Formula	Space group	Case	Theory	Remark	Result
BaYCuTe3	Cmcm	magnesium dopant on an yttrium site (Mg(Y))	ML-r2SCAN+rVV10 with HSE06 band edges	further charges may be stable	E_CBM - E(0/-) 1.1 eV
Zr4CoPd4B4	P-43m	-	ML-r2SCAN+rVV10	-	net magnetization 0.01 T
Sr6YSn6Au9	I4mm	-	ML-r2SCAN meta-GGA	-	predicted band gap with SOC 0.0 eV
SrLaNi4	F-43m	-	ML-r2SCAN meta-GGA	-	opaque-surface solar absorptance α_sol 42 %